Estimated by a model fitted to DFT

compound; method; remark; work of separation [J/m²]
Al(111) in contact with MgCO₃(101̄4) (calcite structure); ML-r2SCAN+rVV10; this method failed a lab check: a work of adhesion's change between two substrates; 0.37
PbF₄(001) covered by YGa₂(0001); ML-r2SCAN+rVV10; this method failed a lab check: work of separation; 9.33
IrGe₄(0001) covered by MoB(001); ML-r2SCAN+rVV10; -; 2.81
Li(110) in contact with TiO₂(110) (brookite structure); ML-r2SCAN+rVV10; this method failed a lab check: a work of adhesion's change between two substrates; 2.56
Ru₂B₃(101̄2) covered by Zr(0001); ML-r2SCAN+rVV10; -; 5.22
Cr(111) covered by Ti₅Al₂C₃(0001); ML-r2SCAN+rVV10; -; 3.39
PrPt₂(110) covered by ScGe₂(010); ML-r2SCAN+rVV10; -; 3.17
TaN(101̄0) (P6̄m2) covered by TiSe(101̄0); ML-r2SCAN+rVV10; -; 0.69
AuSn(101̄1) covered by Nb₆C₅(021); ML-r2SCAN+rVV10; -; 2.16
Sr₃BiN(100) covered by tetragonal HfO₂(100); ML-r2SCAN+rVV10; -; 1.49
Pnma IrGe(001) on Fm-3m LaH2(110); ML-r2SCAN+rVV10; -; 1.86
V₂GaC(101̄0) covered by TbHg(100); ML-r2SCAN+rVV10; -; 2.56
P4/nmm LaSF(001) on F-43m YNiBi(100); ML-r2SCAN+rVV10; -; 1.15
P63/mmc Sm(0001) on Pnma LaGaO3(110); ML-r2SCAN+rVV10; this method failed a lab check: work of separation; 2.31
Fm-3m HfN(100) on P63/mmc Be(10-10); ML-r2SCAN+rVV10; -; 2.54
P6/mmm TaB2(10-11) on Pm-3m TmMg(110); ML-r2SCAN+rVV10; -; 3
Na(110) on Li2CO3(001) (zabuyelite structure); ML-r2SCAN+rVV10; this method failed a lab check: a work of adhesion's change between two substrates; 0.44
Sr₂Ge(001) covered by La₂O₂Se(011̄1); ML-r2SCAN+rVV10; -; 0.68
Pm-3m SrTiO3(110) on C2/c GdNbO4(110); ML-r2SCAN+rVV10; -; 1.17
P4/mbm Hf3Si2(100) on C2/c BiVO4(010); ML-r2SCAN+rVV10; this method failed a lab check: work of separation; 2.89
NbAs₂(201̄) covered by TaB₂(101̄2); ML-r2SCAN+rVV10; -; 2.94
Sr(111) on Nb2O5(100) (B-type pentoxide structure); ML-r2SCAN+rVV10; this method failed a lab check: a work of adhesion's change between two substrates; 1.99
Sb₂S₃(100) covered by Pt₃Si(101̄); ML-r2SCAN+rVV10; this method failed a lab check: work of separation; 1.22
CuGaO₂(011̄2) covered by VFeSb(110); ML-r2SCAN+rVV10; -; 1.29
Ta₂Si(101) covered by Hf₃Si₂(100); ML-r2SCAN+rVV10; -; 3.76
TiN(001) in contact with N-terminated MoN(112̄0) (δ-MoN structure); ML-r2SCAN+rVV10; this method has passed no lab check, and failed one on pairs that react; 1.65
Sn(100) covered by TaN(101̄0) (P6̄2m); ML-r2SCAN+rVV10; -; 2.47
Ba₃Nb₂O₈(0001) covered by YNi₂(100); ML-r2SCAN+rVV10; this method failed a lab check: work of separation; 1.36
P63/mcm Hf5Si3(10-10) on Pbam Ca2SnO4(101); ML-r2SCAN+rVV10; this method failed a lab check: work of separation; 2.34
Pm-3m YPd3(110) on P42/mnm SnO2(100); ML-r2SCAN+rVV10; this method failed a lab check: work of separation; 2.45
P42/mnm Ti2N(111) on P4/nmm BiOF(001); ML-r2SCAN+rVV10; this method failed a lab check: work of separation; 2.37
WB₂(0001) covered by Pt₂B(0001); ML-r2SCAN+rVV10; -; 5.92